Provenance: each value below was estimated by a machine-learned model emulating the named method, and none was calculated or measured. Some random noise has been added.

For an interface between Cr and Si(111) containing Ta at an interstitial site (remark: an idealized interface), the segregation energy (energy change on moving the dopant from inside the semiconductor to its most stable interface site) expected from ML-estimated r2SCAN is about -3.50 eV.
In this work, the binding energy (energy released when two neutral defects form a neutral pair) for the nearest-neighbour pair of an interstitial S atom and the Mo_i defect in rutile TiO2 at the ML-estimated HSE06 level is 2.4 eV.
According to ML-estimated r2SCAN+rVV10, the work of separation (relaxed separated slabs minus the joined interface, per unit area, with the impurity on its preferred side) for In(101) in contact with BaWO4(001) (scheelite structure) across an interface containing 1.3e15 S atoms per square centimetre (remark: this method failed a lab check: a work of adhesion's change between two substrates) equals 0.56 J/m².
Based on ML-estimated r2SCAN, the separation energy per unit area (after relaxation, impurity kept on the side that minimizes the energy) for a layer of Al(111) on a substrate of MgB-ended aluminium diboride-type MgB2(10-14) with O at 0.38 monolayer coverage sandwiched between them (remark: not checked against measurements) is estimated at 1.9 J/m2.
Our ML-estimated HSE06 estimate of the pair stabilization energy (energy saved by combining two neutral defects into a neutral complex) for the Sb-on-Zn substitution adjacent to a single C atom replacing Zn in zinc-blende ZnS is 1.7 eV.
When the Si_Zn substitutional defect directly beside an extra Ru atom between lattice sites in ZnSe (remark: all defects neutral) is treated with ML-estimated HSE06, the pair binding energy is 1.1 eV.
The table lists the ML-estimated HSE06 pair binding energy for the nearest-neighbour pair of substitutional Ba and substitutional B in silicon (remark: all defects neutral) as about 1.1 eV.
With exchange and correlation described by ML-estimated HSE06, the binding energy (cost of moving the two defects far apart, all species neutral) for the nearest-neighbour configuration of Ga at a site normally held by Si and the Ag interstitial in silicon is about 1.71 eV.
As for a single vanadium interstitial and the Pd_i defect on neighbouring sites in zinc-blende GaSb, the binding energy (drop in energy from two distant neutral defects to one neutral pair) with ML-estimated HSE06 comes out at 1.1 eV.
Q: What is the ML-estimated HSE06 neutral-state binding energy for an added C atom on top of the layer as a nearest neighbour of an adsorbed F atom in monolayer MoS2? A: 1.0 eV.
Modelling the Na_i defect sitting between the Al film and the Si(111) surface (remark: an idealized interface) with ML-estimated r2SCAN, one finds that the dopant segregation energy (best interface site relative to the semiconductor interior, negative if the interface is preferred) is -2.05 eV.
